Machine-learning estimates, not calculations

When the I-Fe pair (I_O–Feᵢ) in monoclinic zirconia (P2₁/c) is calculated with estimated HSE06, the E_b for I_O′ + Feᵢ′ -> (I_O–Feᵢ)′′ (positive means attraction) is 0.58 eV.
We ran ML-predicted HSE06 on migration of the Br interstitial in bixbyite indium oxide (triply positive) and found that its migration barrier is 1.57 eV.
When the Ca-Ni pair (Ca_Al–Ni_Al) in sapphire (alumina) is calculated with estimated HSE06, the E_b for Fermi energy at the valence band edge (positive means attraction) is 0.03 eV.
When Cl on C's site next to In on C's site in 4H-SiC (P63mc) is calculated with surrogate HSE06 (remark: shallow levels aren't counted), the (+/0) defect level above the top of the valence band is 2.44 eV.
When Lu on Hf's site next to interstitial Mn in monoclinic HfO2 (P21/c) is calculated with ML-predicted HSE06, the E_b for neutral pair from neutral constituents (positive means attraction) is 3.37 eV.
When the Cl-O pair (Cl_As–O_As) in zinc-blende gallium arsenide (F-43m) is calculated with ML-HSE06, the E_b for Cl_As• + O_As′ -> (Cl_As–O_As)× (positive means attraction) is 0.95 eV.
We ran estimated HSE06 on the Zn-F pair (Zn_Si–Fᵢ) in α-quartz silica (P3₂21) and found that its E_b for Fermi energy at the conduction band edge (positive means attraction) is -1.37 eV.
We ran ML-estimated HSE06 on Hf on Ga's site next to Y on Ga's site in wurtzite GaN (P63mc) and found that its E_b for neutral pair from neutral constituents (positive means attraction) is 0.07 eV.